# Approximate values from a learned model for possibly hypothetical materials (not calculations)

According to ML-r²SCAN with HSE06 band edges, a Lu-on-Sb antisite defect in LuSbO₄ (P2/c, no. 13) (in the growth environment that most promotes this defect) (remark: further charges may be stable) has a formation energy with Fermi level in mid gap of 2.47 eV.
At the ML model of the study of a defect (r²SCAN, against HSE06's band edges) level, a H interstitial defect in Zn₂GeO₄ (Fd-3m, no. 227) (remark: further charges may be stable) shows a defect's formation energy in mid-gap, under the growth that favours it of 0.41 eV.
According to ML-r²SCAN with HSE06 band edges, a Fe substitutional on Ca in Ca₃BN₃ (P4/mmm, no. 123) (in the growth environment that most promotes this defect) (remark: further charges may be stable) has a formation energy with Fermi level in mid gap of 1.98 eV.
According to ML-r²SCAN with HSE06 band edges, a missing O atom in NaAlGaAgO₄ (P-1, no. 2) (in the growth environment that most promotes this defect) (remark: further charges may be stable) has a formation energy with Fermi level in mid gap of 3.11 eV.
At the ML-r²SCAN+rVV10 with HSE06 band edges level, a Re substitutional on W in ordered W₀.₅Mo₀.₅S₂ (P-6m2, no. 187) (in the growth environment that most promotes this defect) (remark: further charges may be stable) shows a formation energy with Fermi level in mid gap of 0.71 eV.
At the ML-r²SCAN with HSE06 band edges level, Mg on Ga's site in Ga3AlP4 (I-42m) (in the growth that favours it most) (remark: further charges may be stable) shows a formation energy with Fermi level in mid gap of 0.42 eV.
At the ML-r²SCAN with HSE06 band edges level, a W substitutional on Nb in SrDy₂Nb₂O₉ (Cmc2₁, no. 36) (in the growth environment that most promotes this defect) (remark: further charges may be stable) shows a formation energy with Fermi level in mid gap of -1.54 eV.
According to an ML model of the study of a defect (r²SCAN, against HSE06's band edges, with one trapped carrier's self-interaction removed), a Cr substitutional on Sc in TmScS₃ (Pnma, no. 62) (remark: further charges may be stable) has a defect's formation energy in mid-gap, under the growth that favours it of 0.43 eV.
According to ML-r²SCAN with HSE06 band edges, a N substitutional on Se in ScSiSe₃ (P2₁/c, no. 14) (in the growth environment that most promotes this defect) (remark: further charges may be stable) has a formation energy with Fermi level in mid gap of 1.74 eV.
At the ML model of the study of a defect (r²SCAN+rVV10, against HSE06's band edges) level, Be on Si's site in SiSeS (P21/c) (remark: further charges may be stable) shows a defect's formation energy in mid-gap, under the growth that favours it of 1.35 eV.
According to an ML model of the study of a defect (r²SCAN, against HSE06's band edges), a C substitutional on O in Bi₄Ta₂O₁₁ (P-1, no. 2) (remark: further charges may be stable) has a defect's formation energy in mid-gap, under the growth that favours it of 4.66 eV.
At the ML-r²SCAN with HSE06 band edges level, a N substitutional on S in Na₄WSe₄S (P4/nmm, no. 129) (in the growth environment that most promotes this defect) (remark: further charges may be stable) shows a formation energy with Fermi level in mid gap of 2.56 eV.
At the ML-r²SCAN with HSE06 band edges level, a K substitutional on Ba in BaSi₇N₁₀ (Pc, no. 7) (in the growth environment that most promotes this defect) (remark: further charges may be stable) shows a formation energy with Fermi level in mid gap of 0.11 eV.
According to ML-r²SCAN with HSE06 band edges, an As substitutional on P in HgPbP₁₄ (Pnma, no. 62) (in the growth environment that most promotes this defect) (remark: further charges may be stable) has a formation energy with Fermi level in mid gap of 0.01 eV.
According to ML-r²SCAN+rVV10 with HSE06 band edges, a F substitutional on S in InP₂S₄Cl (C2/m, no. 12) (in the growth environment that most promotes this defect) (remark: further charges may be stable) has a formation energy with Fermi level in mid gap of 0.72 eV.
According to ML-r²SCAN with HSE06 band edges, W on Nb's site in Sr2GaNbO6 (I4/m) (in the growth that favours it most) (remark: further charges may be stable) has a formation energy with Fermi level in mid gap of -1.20 eV.